In₂TaO₄ (indium tantalum oxide) (P1̄), (100) face by ML-r2SCAN+U+rVV10 -> surface energy 0.45 J/m^2